Estimated by a model fitted to DFT

formula  system  functional  remark  transition level above valence band (+1/0) [eV]
wurtzite ZnO  barium at a zinc site beside a silver atom occupying a zinc site  surrogate HSE06  shallow levels aren't counted  0.3